These calculated values have been blurred a little, so none is exact

monoclinic ZrO2, 1NN complex of one F atom in an interstitial position with N on the O sublattice by approximate HSE06 (remark: N_O–F_i(0) can rearrange into a lower defect; N_O–F_i can rearrange into a lower defect) → location of ε(0/-2) above the valence band edge 2.53 eV
α-GaN, Sn-on-Ga substitution with Sc on the Ga sublattice as its nearest neighbour by approximate HSE06 → stabilization energy of the pair in Sc_Ga(0) + Sn_Ga(+1) → Sc_Ga–Sn_Ga(+1) -0.25 eV
BN, -1 state of As_int, hexagonal by approximate HSE06 → rate-limiting migration barrier (within the (0 0 1) plane) 0.37 eV
wurtzite ZnO [P63mc], Li on Zn's site next to Na on Zn's site by approximate HSE06 (remark: a level of Li_Zn(0) may be missing; Li_Zn probably holds its hole too weakly here; a level of Na_Zn may be missing) → binding energy (positive if they attract) (Li_Zn(0) + Na_Zn(-1) → Li_Zn–Na_Zn(-1)) 0.2 eV
4H-SiC, nearest-neighbor pair of Sc replacing a Si atom and Be in place of one Si atom by approximate HSE06 (remark: Be_Si–Sc_Si can rearrange into a lower defect) → binding energy (positive if they attract) (between neutral defects) 0.55 eV
α-quartz SiO2, nearest-neighbor pair of substitutional Sn on the Si sublattice and P in place of one Si atom by approximate HSE06 (remark: the host may rearrange around P_Si–Sn_Si(-1)) → energy lowering upon pairing, P_Si(-1) + Sn_Si(0) → P_Si–Sn_Si(-1) 2.69 eV
polar orthorhombic HfO2, single Sr atom replacing Hf with a vacancy on the O sublattice as its nearest neighbour by approximate HSE06 → binding energy (Fermi level at mid-gap) 1.48 eV
InGaZnO4 [P2/m], N substituting for O paired with Mg substituting for Zn at nearest-neighbour distance, an ordered alloy by approximate HSE06 → binding energy of the 0 complex -0.07 eV
beta-Ga2O3 [C2/m], C on the O sublattice immediately neighbouring the Cl-on-O substitution by approximate HSE06 → binding energy of the neutral pair 0.43 eV
Hf0.5Zr0.5O2 in hafnia's polar orthorhombic form, with Hf and Zr in alternate (001) planes, Si_Hf-V_Hf complex by approximate HSE06 (remark: the host may rearrange around Si_Hf–v_Hf(-1); the host may rearrange around v_Hf(-1); v_Hf can rearrange into a lower defect) → binding energy (positive if they attract) (Si_Hf(0) + v_Hf(-1) → Si_Hf–v_Hf(-1)) 1.4 eV
rhombohedral perovskite LaAlO3, complex of Sr substituting for La and a missing La atom by approximate HSE06 (remark: Sr_La–v_La(-2) has rearranged away from the named sites; the host may rearrange around Sr_La–v_La(-2)) → fixed-charge binding energy (q = -2) 0.08 eV
zinc-blende AlAs, 1NN complex of a vacancy left by a missing Al atom with an interstitial H atom by approximate HSE06 (remark: v_Al–H_i can rearrange into a lower defect; v_Al(+1) can rearrange into a lower defect; v_Al can rearrange into a lower defect) → binding energy (positive if they attract) (Fermi level at the valence band's top) 1.53 eV
C-type Y2O3, complex of substitutional Al on the Y sublattice and a Zr_Y substitution by approximate HSE06 → binding energy (positive if they attract) (between neutral defects) 0.49 eV
wurtzite AlN, 1NN complex of C at a site normally held by N with one Mg atom in place of a host Al atom by approximate HSE06 → -1/-2 charge-state transition energy above the VBM 3.23 eV
zircon (ZrSiO4), empty Zr lattice site in the first coordination shell of a vacant O site by approximate HSE06 → transition level above valence band (0/-2) 1.62 eV
hexagonal La2O3, Y substituting for La and one Hf atom in place of a host La atom side by side by approximate HSE06 → energy lowering upon pairing, Hf_La(-1) + Y_La(0) → Hf_La–Y_La(-1) 0.35 eV